Estimated by a model fitted to DFT

3C-Ag (100) on C-type Lu2Si2O7 (010)
functional: surrogate r2SCAN+rVV10
remark: this method failed a lab check: work of separation
work of separation per unit area: 0.86 J/m^2

face-centered cubic Al (110) on rhombohedral Cs2O (0001)
functional: surrogate r2SCAN+rVV10
remark: this method failed a lab check: work of separation
work of separation per unit area: 0.35 J/m^2

Fm-3m Yb(111) on Pm-3m HfIr3(110)
functional: surrogate r2SCAN+rVV10
work of separation per unit area: 3.47 J/m^2

bct In (001) on rhombohedral As (0001)
functional: surrogate r2SCAN+rVV10
work of separation per unit area: 0.5 J/m^2

hexagonal Mg (0001) on tetragonal LaOF (100)
functional: surrogate r2SCAN+rVV10
remark: this method failed a lab check: work of separation
work of separation per unit area: 0.73 J/m^2

3C-Ag (111) on cubic Fe (100)
functional: surrogate r2SCAN+rVV10
work of separation per unit area: 2.37 J/m^2

anti-ThCr2Si2-type La2BiO2 (103) on B1 HoS (100)
functional: surrogate r2SCAN+rVV10
work of separation per unit area: 1.33 J/m^2

cubic GaSb (110) on monoclinic SrNb2O6 (010)
functional: surrogate r2SCAN+rVV10
work of separation per unit area: 0.49 J/m^2

α-Ti3AlC2 (0001) on hexagonal Ta2GaC (0001)
functional: surrogate r2SCAN+rVV10
work of separation per unit area: 5.38 J/m^2

TiAl(101) on KTaO3(110) (cubic perovskite structure)
functional: surrogate r2SCAN+rVV10
remark: this method failed a lab check: a work of adhesion's change between two substrates
interface separation energy: 1.62 J/m^2

CsCl-type HoMg (110) on cubic Cs2GeF6 (110)
functional: surrogate r2SCAN+rVV10
remark: this method failed a lab check: work of separation
work of separation per unit area: 0.99 J/m^2

orthorhombic Pt3Ge2 (100) on cubic CdF2 (111)
functional: surrogate r2SCAN+rVV10
remark: this method failed a lab check: work of separation
work of separation per unit area: 0.69 J/m^2

cubic CoSi (110) on MgCu2-type YNi2 (111)
functional: surrogate r2SCAN+rVV10
work of separation per unit area: 3.75 J/m^2

Fm-3m GeTe(100) on C2221 BaNb2O6(010)
functional: surrogate r2SCAN+rVV10
work of separation per unit area: 0.48 J/m^2

hexagonal close-packed Lu (0001) on tetragonal Si3Ge (210) [diamond structure (310)]
functional: surrogate r2SCAN+rVV10
remark: this method failed a lab check: work of separation
work of separation per unit area: 3.13 J/m^2

tetragonal Ti4O5 (101) on rhombohedral NaTmS2 (0001)
functional: surrogate r2SCAN+rVV10
remark: this method failed a lab check: work of separation
work of separation per unit area: 1.63 J/m^2

cubic Co2MnSi (110) on cubic InSb (100)
functional: surrogate r2SCAN+rVV10
remark: this method failed a lab check: work of separation
work of separation per unit area: 1.78 J/m^2

trigonal Sb2Te (0001) on tetragonal AuI (001)
functional: surrogate r2SCAN+rVV10
remark: this method failed a lab check: work of separation
work of separation per unit area: 0.21 J/m^2

β-TeO3 (10-11) on orthorhombic TlAgTe (001)
functional: surrogate r2SCAN+rVV10
work of separation per unit area: 1.74 J/m^2

Fm-3m LuS(100) on R-3m YOF(0001)
functional: surrogate r2SCAN+rVV10
remark: this method failed a lab check: work of separation
work of separation per unit area: 0.86 J/m^2

hexagonal CuScO2 (11-20) on cubic MgSe (100)
functional: surrogate r2SCAN+rVV10
work of separation per unit area: 0.97 J/m^2

cubic AlP (110) on rhombohedral Sb2Te3 (0001)
functional: surrogate r2SCAN+rVV10
work of separation per unit area: 0.27 J/m^2

GaSe (0001) (P63/mmc) on rhombohedral Bi2Se3 (0001)
functional: surrogate r2SCAN+rVV10
work of separation per unit area: 0.22 J/m^2

orthorhombic Sc2Se3 (001) on cubic MgS (100)
functional: surrogate r2SCAN+rVV10
work of separation per unit area: 0.49 J/m^2